According to ML-r2SCAN+U shifted to the HSE06 gap, Mo$_2$BiCrV$_2$UO$_{12}$ (No. 163) has a refractive index at 589 nm (along c) of 2.60.
At the ML-r2SCAN shifted to the HSE06 gap level, CaMgAl4O8 (R3m) shows a refractive index at 589 nm (along c) of 1.73.
According to ML-r2SCAN shifted to the HSE06 gap, In$_2$C$_3$N$_6$ (No. 167) has a refractive index at 589 nm (along c) of 2.41.
At the ML-r2SCAN+rVV10 shifted to the HSE06 gap level, ScMnCsS$_3$ (No. 63) shows a refractive index at 589 nm (along c) of 2.56.